K$_{3}$Al$_{2}$As$_{3}$ [P2$_{1}$/m] / ML-r2SCAN+rVV10 / elastic tensor component C$_{11}$: 50 GPa
Cs3NbSe4 [I-43m] / ML-r2SCAN+rVV10 / elastic tensor component C$_{11}$: 30 GPa
Y$_{2}$AgIrGe [Imm2] / ML-DFT-r2SCAN / elastic tensor component C$_{11}$: 152 GPa
Sr3MgMn2O8 [Cmcm] / ML-r2SCAN+U and HSE06 / elastic tensor component C$_{11}$: 257 GPa
La$_{8}$SnTe$_{4}$O$_{3}$ [R$\bar{3}$m] / ML-r2SCAN+rVV10 / elastic tensor component C$_{11}$: 114 GPa
Rh$_{4}$TiZn [P4/mmm] / ML-DFT-r2SCAN / elastic tensor component C$_{11}$: 357 GPa
Er24Ga12Co3Ag [Pmm2] / ML-DFT-r2SCAN / elastic tensor component C$_{11}$: 117 GPa
Ga$_{2}$ZrSi [P6$_{3}$/mmc] / ML-DFT-r2SCAN / elastic tensor component C$_{11}$: 191 GPa
In$_{12}$Ni$_{6}$Si [Im$\bar{3}$] / ML-DFT-r2SCAN / elastic tensor component C$_{11}$: 136 GPa
Ti$_{2}$IrPdCu$_{2}$Al$_{2}$ [P$\bar{4}$m2] / ML-DFT-r2SCAN / elastic tensor component C$_{11}$: 277 GPa
Zn16Te8SeS7 [R3m] / ML-r2SCAN+rVV10 / elastic tensor component C$_{11}$: 104 GPa
SrY2PO2N3 [Fmm2] / ML-DFT-r2SCAN / elastic tensor component C$_{11}$: 272 GPa